These calculated values have been blurred a little, so none is exact

| formula | space group | system | functional | binding energy (positive if they attract) (Ba_Hf(-2) + Nb_Hf(+1) → Ba_Hf–Nb_Hf(-1)) [eV] |
|---|---|---|---|---|
| monoclinic HfO2 | P21/c | Ba_Hf-Nb_Hf pair | approximate HSE06 | 0.82 |